* Ca2TaCrFe3O12 (C2/m): ML-r²SCAN+U shifted to the HSE06 gap refractive index at 589 nm 2.5
* Tl2CuF6 (P21/c), at 300 K: ML-r2SCAN four phonon percent of heat carrying phonons scattering 20
* C5H7AgO2 (#14): ML-r²SCANh, of the electrons alone, at long wavelengths birefringence 0.11
* CuBi5Te8 (#216): ML-HSE06 predicted least direct gap with spin-orbit coupling 0.6 eV